# Estimates from a network trained on simulations (not calculations)

Sc2BeTlInS6 (space group P1), (001) surface plane by ML-r2SCAN+rVV10 -> ionization potential 5.6 eV
Cs4Mg3F10 (space group Cmce), T = 300 K by ML-r2SCAN+U -> lattice contribution to thermal conductivity in the isotopically pure limit 1.1 W m⁻¹ K⁻¹
Hf(CN2)Cl2 (space group Cmmm) by ML-r2SCAN (remark: without LO-TO splitting) -> top zone-centre optical mode 2255 1/cm
Ni alloyed with Zn (T = 900 K) by ML-r2SCAN -> grain boundary segregation free energy -0.2 eV